Machine-learning estimates, not calculations

Si2N2O in Cmc21, nearest-neighbour configuration of O on the N sublattice and S substituting for O by ML-HSE06 (remark: shallow levels aren't counted) -> distance of the -1/-3 level below the conduction band 0.45 eV